Estimates from a network trained on simulations (not first-principles results).

[ML-HSE06] cubic BZO (BaZrO3) [#221], Cl atom occupying an O lattice site (Cl_O) (remark: further charges may be stable): acceptor ionization energy (-/0) = 4.83 eV
[ML-HSE06] monoclinic Gd2Np2CuCl8O6 [#12], N atom occupying an O lattice site (N_O) (remark: further charges may be stable): acceptor ionization energy (-/0) = 1.41 eV
[ML-HSE06] orthorhombic Hg5ZrW4O15 (mercury zirconium tungsten oxide) [#35], Al atom occupying a Zr lattice site (Al_Zr) (remark: further charges may be stable): acceptor ionization energy (-/0) = 0.18 eV
[ML-r²SCAN with HSE06 band edges] tetragonal Sr2TeF2 [#139], H interstitial (H_i) (remark: further charges may be stable): acceptor ionization energy (-/0) = 1.37 eV
[ML-HSE06] rhombohedral Cd3In2S6 (cadmium indium sulfide) [#146], vacant Cd site (Va_Cd) (remark: further charges may be stable): acceptor ionization energy (-/0) = 1.14 eV
[ML-HSE06] tetragonal Be2SnSiAs4 [#82], Sc atom occupying a Be lattice site (Sc_Be) (remark: further charges may be stable): acceptor ionization energy (-/0) = 1.44 eV
[ML-HSE06] cubic ordered Mg0.25Cd0.75Se [#215], Se on the Cd site (Se_Cd) (remark: further charges may be stable): acceptor ionization energy (-/0) = 1.81 eV
[ML-DD-RSH-CAM] cubic yttrium(III) oxide (Y2O3) [#206], Mg atom occupying an Y lattice site (Mg_Y) (remark: further charges may be stable): acceptor ionization energy (-/0) = 2.25 eV
[ML-r²SCAN with HSE06 band edges] Sr4Ac4Sc9Ga3O28 [P-1], Ga vacancy (remark: further charges may be stable): acceptor ionization energy (-/0) = 1.28 eV
[ML-HSE06] MoCa3N4 [Pmn21], Co on N's site (remark: further charges may be stable): acceptor ionization energy (-/0) = 2.55 eV
[ML-HSE06] cubic ordered Mg0.75Zn0.25S [#215], F atom occupying a S lattice site (F_S) (remark: further charges may be stable): acceptor ionization energy (-/0) = 3.53 eV
[ML-r²SCAN with HSE06 band edges] tetragonal Cu4SnP8 (copper tin phosphide) [#88], vacant P site (Va_P) (remark: further charges may be stable): acceptor ionization energy (-/0) = 0.79 eV
[ML-r²SCAN with HSE06 band edges] Gd2Pd2O5 [P42/m], N on O's site (remark: further charges may be stable): acceptor ionization energy (-/0) = 1.62 eV
[ML-r²SCAN+rVV10 with HSE06 band edges] RbCuSe [Cmcm], Cu vacancy (remark: further charges may be stable): acceptor ionization energy (-/0) = 0.65 eV
[ML-r²SCAN with HSE06 band edges] tetragonal NaAgPbF6 (sodium silver lead fluoride) [#102], Pb on the F site (Pb_F) (remark: further charges may be stable): acceptor ionization energy (-/0) = 1.86 eV
[ML-r²SCAN with HSE06 band edges] monoclinic MnN2O2 [#11], As atom occupying a N lattice site (As_N) (remark: further charges may be stable): acceptor ionization energy (-/0) = 2.62 eV
[ML-r²SCAN+rVV10 with HSE06 band edges] defect chalcopyrite zinc aluminum telluride, La atom occupying an Al lattice site (La_Al) (remark: further charges may be stable): acceptor ionization energy (-/0) = 2.19 eV
[ML-DD-RSH-CAM] Mg6Zn4S5O5 [Amm2], S vacancy (remark: further charges may be stable): acceptor ionization energy (-/0) = 4.43 eV
[ML-r²SCAN+rVV10 with HSE06 band edges] monoclinic Bi2AsS2 [#12], Cl atom occupying a S lattice site (Cl_S) (remark: further charges may be stable): acceptor ionization energy (-/0) = 0.75 eV
[ML-DD-RSH-CAM] HfPoSe4 [P2/m], Se on Hf's site (remark: further charges may be stable): acceptor ionization energy (-/0) = 0.87 eV
[ML-HSE06] BaTi4O9 [Pmmn], Ga on Ti's site (remark: further charges may be stable): acceptor ionization energy (-/0) = 1.00 eV
[ML-r²SCAN with HSE06 band edges] BaGe2O5 [P-1], O vacancy (remark: further charges may be stable): acceptor ionization energy (-/0) = 4.07 eV
[ML-DD-RSH-CAM] orthorhombic CsCoCdTe3 (cesium cobalt cadmium telluride) [#63], Cd on the Co site (Cd_Co) (remark: further charges may be stable): acceptor ionization energy (-/0) = 0.83 eV
[ML-r²SCAN with HSE06 band edges] triclinic HgZn4Si5As10 [#1], vacant As site (Va_As) (remark: further charges may be stable): acceptor ionization energy (-/0) = 0.56 eV